# Approximate values from a learned model for known or invented materials

[ML-r²SCAN with HSE06's shift] amorphous bismuth lead oxynitride (Bi0.54Pb0.46O0.648N0.414) (remark: a learned potential made the glass; this method failed a lab check): estimated Tauc gap = 2.25 eV